At the ML-G0W0 with spin-orbit coupling level, CaCdPoTe (Pc) shows a predicted band gap of 1.7 eV.

At the ML-r2SCAN level, Co3Lu on amorphous SiO2 (remark: a learned potential made the glass; this method failed a lab check) shows an effective work function of 3.5 eV.

According to ML-r2SCAN, amorphous Ge71Y19Si10 oxide (remark: a learned potential made the glass) has a predicted gap with tail states of 3.8 eV.

At the ML model of a dielectric-dependent hybrid + spin-orbit coupling level, the β-Al0.75In0.5Ga0.75O3–β-Al0.25Ga1.75O3 heterointerface (substrate: β-Ga2O3(010)) (remark: this method failed a lab check) shows a hole barrier from the first layer into the second of 0.0 eV.

According to ML-r²SCAN+rVV10, the (0001) surface of Al2 Am1 O8 Si2 (P-3c1) has a surface energy of 1.1 J/m2.

At the ML-r²SCAN with HSE06 band edges level, YPt2 on H-terminated diamond(111) (remark: this method failed a lab check) shows an electron barrier of 3.9 eV.

At the ML-r2SCAN level, glassy Zn0.49Si0.34W0.17Ox (remark: a learned potential made the glass) shows a static dielectric constant of 9.

According to ML-r2SCAN, As11 Ga2 Mg9 Mn6 O44 (Pmma) has an electron effective mass of 0.5 m_e.

At the ML-r²SCAN+rVV10 level, glassy Se0.75Al0.15Ge0.1 (remark: a learned potential made the glass) shows a Young's modulus of 18 GPa.

At the ML-r²SCAN+rVV10 level, Bi1 O1 Sb1 Se2 (R3m) (remark: without LO-TO splitting) shows a highest zone-center phonon of 413 cm-1.

According to ML-r2SCAN, K2 O12 S3 Zn2 (P2_13) has a shear modulus of 30 GPa.

At the ML-r2SCAN level, Gd1 O6 Sc3 (Ibca) (remark: without LO-TO splitting) shows a highest zone-center phonon of 668 cm-1.